Approximate values: calculated results with some random noise added.

This section concerns Cr migration by the vacancy mechanism in Rh (Fm-3m, fcc, on Rh's site, paired with a vacancy of Rh), whose Arrhenius activation energy for diffusion in approximate DFT (r2SCAN) is about 3.68 eV.
The (2−/1−) level's depth below the conduction band minimum for a vacancy of O next to interstitial H in cubic Sc2O3 (Ia-3) (remark: at or just beyond a band edge in HSE06), according to approximate PBE0, is about 0.25 eV.
Going by approximate hybrid DFT (HSE06), the binding energy of the complex (Fermi level at the conduction band minimum, energy cost of separating the pair) for a N vacancy defect complexed with Mg on the Al site (Vac_N–Mg_Al) in AlN should be about -0.27 eV.
The approximate DFT (r2SCAN) data give the (1−/0) level relative to the valence band maximum for Ta on the Hf site complexed with Si on the Hf site (Ta_Hf–Si_Hf) in monoclinic HfO2 as 4.59 eV.
Based on approximate DFT (r2SCAN), the transfer energy from bulk Si to bulk Ge for Ge on (110) Si with C substitution for either Ge or Si at the interface (1.59·10¹⁴ at./cm²) is estimated at 0.13 eV.
The approximate hybrid DFT (HSE06) binding energy of the complex (neutral pair from neutral constituents, energy cost of separating the pair) for a C vacancy defect complexed with P on the Si site (Vac_C–P_Si) in 4H-SiC is about 1.62 eV.
Approximate hybrid DFT (HSE06) | a Li interstitial complexed with Zr on the Si site (Li_i–Zr_Si) in low quartz (SiO2) | binding energy of the complex (neutral pair from neutral constituents, energy cost of separating the pair) | 1.8 eV
Density functional theory with approximate r²SCAN+rVV10 puts the interface separation energy for CuAu(101) on LaAlO3(11−20) (rhombohedral perovskite structure) (remark: this method failed a lab check: a work of adhesion's change between two substrates) at 1.1 J/m².
Note on Ge on (111) Si with Se substitution for either Ge or Si at the interface (1.95·10¹⁴ at./cm²): interface segregation energy E_seg with respect to bulk Si with approximate hybrid DFT (HSE06) is 0.0 eV.
The approximate r²SCAN+rVV10 with HSE06 band edges conduction band lineup (film measured from the substrate) for orthorhombic KNbO3(010) on top of tetragonal MgSiAs2(101) is -1.59 eV.
In the case of sulfur replacing silicon at site 1 (surrounded by 1 Ge and 3 Si) in atomic layer 4 of sample 4 of an amorphous Ti0.33(Si,Ge)0.67 contact on Si0.5Ge0.5, the ΦBn shift from approximate r²SCAN (VASP, relaxed) is -0.40 eV.
If approximate hybrid DFT (HSE06) is used for In on the Cd site complexed with Ga on the Cd site (In_Cd–Ga_Cd) in CdTe, the resulting binding energy of the complex (Fermi level at the valence band maximum, energy cost of separating the pair) is -0.4 eV.
We report the approximate hybrid DFT (HSE06) binding energy of the complex (neutral pair from neutral constituents, energy cost of separating the pair) for Al on the Hf site complexed with Al on the Hf site (Al_Hf–Al_Hf) in ordered Hf0.5Zr0.5O2 (Pc, #7, alloy with ordered site occupancy) (remark: the host may rearrange around Al_Hf–Al_Hf(0)) as 1.9 eV.
